Estimates for ideal, clean interfaces

- Fd-3m YNi2(110) on F-43m TaRuSb(110): ML-r²SCAN+rVV10 (remark: this method failed a lab check: work of separation) work of separation per unit area 3.45 J m⁻²
- I4/mcm BaTe2(101) on Pnma SrH2(100): ML-r²SCAN+rVV10 work of separation per unit area 0.9 J m⁻²
- AuSn(0001) on a NbB2(0001) substrate: ML-r²SCAN+rVV10 work of separation per unit area 3.38 J m⁻²
- P4/nmm InBi(001) on Pm-3n W(110): ML-r²SCAN+rVV10 work of separation per unit area 2.65 J m⁻²
- Ti2GaC(0001) on a LaRh2(111) substrate: ML-r²SCAN+rVV10 work of separation per unit area 3.14 J m⁻²
- Pm-3n Nb3Au(100) on Pnma Sr3GeO(010): ML-r²SCAN+rVV10 (remark: this method failed a lab check: work of separation) work of separation per unit area 2.02 J m⁻²
- PtAs2(100) on a SrSnO3(010) substrate: ML-r²SCAN+rVV10 work of separation per unit area 1.48 J m⁻²
- Mo5Si3(110) on an Ir(111) substrate: ML-r²SCAN+rVV10 work of separation per unit area 5.3 J m⁻²
- Ba2BiSbO6(0001) on a 4H SiC(0001)A substrate: ML-r²SCAN+rVV10 work of separation per unit area 2.41 J m⁻²
- Fm-3m PtSn2(111) on Im-3m Ta(111): ML-r²SCAN+rVV10 work of separation per unit area 3.8 J m⁻²
- SrAg5(10-10) on a Nb2C(100) substrate: ML-r²SCAN+rVV10 work of separation per unit area 2.49 J m⁻²
- Fd-3m C(111) on C2/m Lu2Si2O7(110): ML-r²SCAN+rVV10 work of separation per unit area 1.73 J m⁻²
- Na(110) on a B-terminated YB2(0001) substrate: ML-r²SCAN+rVV10 (remark: this method has passed no lab check, and failed one on pairs that react) interface separation energy 2.47 J m⁻²
- Pt3Ge(211) on a Nb3S4(10-10) substrate: ML-r²SCAN+rVV10 work of separation per unit area 2.24 J m⁻²
- Al(100) on a NiSb2(010) substrate: ML-r²SCAN+rVV10 work of separation per unit area 1.26 J m⁻²
- ZnTe(100) on a SiSe2(010) substrate: ML-r²SCAN+rVV10 work of separation per unit area 0.36 J m⁻²
- NiO(100) on a CaHCl(001) substrate: ML-r²SCAN+rVV10 work of separation per unit area 0.43 J m⁻²
- P42/mnm SnO2(100) on Fm-3m SrSe(100): ML-r²SCAN+rVV10 work of separation per unit area 0.58 J m⁻²
- YIr2(111) on a CoPt(101) substrate: ML-r²SCAN+rVV10 work of separation per unit area 3.74 J m⁻²
- Pm-3m MgAu(111) on P63/mmc Pt2Si3(0001): ML-r²SCAN+rVV10 work of separation per unit area 2.14 J m⁻²
- Nb(110) on a NbIr3(111) substrate: ML-r²SCAN+rVV10 work of separation per unit area 5.26 J m⁻²
- ZrGe2(010) on an YMg(100) substrate: ML-r²SCAN+rVV10 work of separation per unit area 3.51 J m⁻²
- Ca(111) on a Ba3As2O8(0001) substrate: ML-r²SCAN+rVV10 (remark: this method failed a lab check: work of separation) work of separation per unit area 0.61 J m⁻²
- Pnma SrNbO3(010) on P-31m CdAs2O6(10-10): ML-r²SCAN+rVV10 (remark: this method failed a lab check: work of separation) work of separation per unit area 4.26 J m⁻²